Learned estimates of DFT results for known or invented materials (not calculations).

With ML-r²SCAN, we obtain for La3Sc3AgPdRu2 (space group F-43m) an ω_p of 2.58 eV.

With ML-r2SCAN+rVV10, we obtain for non-crystalline (Bi2O3)0.25(HfO2)0.387(ZrO2)0.362 (remark: a learned potential made the glass) a dens. of 7.99 g/cm^3.

With ML-r2SCAN with HSE06 band edges, we obtain for Gd on Li's site in Li4SrP2 (space group R-3m) (in the growth that favours it most) (remark: further charges may be stable) a defect formation energy at mid-gap of 0.58 eV.

With ML-r²SCAN, we obtain for a neutral missing oxygen atom in LaNb2O6 (space group R32) (O-rich) an E_f of 6.04 eV.